A fitted model's guesses for materials that may not exist (not first-principles results):

| crystal | functional | valence-band offset (TiO₂ minus AgInSe₂) [eV] |
|---|---|---|
| P4₂/mnm TiO₂(110)/I4̄2d AgInSe₂(110) | ML-r2SCAN+rVV10 with HSE06 band edges | -2.43 |